Machine-learning estimates, not calculations

According to ML-estimated r2SCAN+rVV10, the SrNb$_{4}$O$_{6}$ (001)/Ta$_{2}$C (01-11) interface has an ideal work of separation of 2 J/m^2. At the ML-estimated r2SCAN+rVV10 level, the YCu$_{5}$ (0001)/SrHg (111) interface shows an ideal work of separation of 2 J/m^2. At the ML-estimated r2SCAN+rVV10 level, the NdOBr (001)/Ba$_{2}$SnO$_{4}$ (001) interface shows an ideal work of separation of 0.3 J/m^2. According to ML-estimated r2SCAN+rVV10, the IrGe$_{4}$ (10-10)/WC (10-10) interface has an ideal work of separation of 2.7 J/m^2. According to ML-estimated r2SCAN+rVV10, the AgYTe$_{2}$ (001)/Gd$_{2}$Ti$_{2}$O$_{7}$ (100) interface has an ideal work of separation of 1 J/m^2. According to ML-estimated r2SCAN+rVV10, the Cr (100)/CdTe (111)A interface (remark: this method failed a lab check: work of separation) has an ideal work of separation of 1.4 J/m^2. At the ML-estimated r2SCAN+rVV10 level, the ScAl$_{3}$ (100)/FeAs$_{2}$ (101) interface (remark: this method failed a lab check: work of separation) shows an ideal work of separation of 2.8 J/m^2. According to ML-estimated r2SCAN+rVV10, NiAl(110) on LaPO4(010) (monazite structure) (remark: this method failed a lab check: a work of adhesion's change between two substrates) has an ideal work of separation of 0.5 J/m^2. According to ML-estimated r2SCAN+rVV10, the Ag$_{2}$ZnSnS$_{4}$ (001)/Sb$_{2}$S$_{3}$ (100) interface has an ideal work of separation of 0.4 J/m^2. According to ML-estimated r2SCAN+rVV10, the HfB$_{12}$ (110)/cubic C (100) interface (remark: this method failed a lab check: work of separation) has an ideal work of separation of 6.1 J/m^2. At the ML-estimated r2SCAN+rVV10 level, the TaAs (001)/V$_{3}$Sb (111) interface shows an ideal work of separation of 3.8 J/m^2. At the ML-estimated r2SCAN+rVV10 level, the bcc W (110)/LuIr$_{2}$ (100) interface shows an ideal work of separation of 4.9 J/m^2. According to ML-estimated r2SCAN+rVV10, the Cr (110)/Pd$_{3}$S (001) interface has an ideal work of separation of 3.6 J/m^2. At the ML-estimated r2SCAN+rVV10 level, the Ta (110)/Nb$_{21}$S$_{8}$ (110) interface shows an ideal work of separation of 4.3 J/m^2. At the ML-estimated r2SCAN+rVV10 level, the Tc (10-10)/BaTe$_{3}$ (100) interface (remark: this method failed a lab check: work of separation) shows an ideal work of separation of 2.4 J/m^2. According to ML-estimated r2SCAN+rVV10, the LaMg (110)/ScPtSb (110) interface (remark: this method failed a lab check: work of separation) has an ideal work of separation of 2.1 J/m^2. According to ML-estimated r2SCAN+rVV10, P4/mmm CuAu(001) on Fm-3m Pt(111) has an ideal work of separation of 4.3 J/m^2. At the ML-estimated r2SCAN+rVV10 level, the ScNi$_{2}$ (111)/cubic GeTe (110) interface (remark: this method failed a lab check: work of separation) shows an ideal work of separation of 2.5 J/m^2.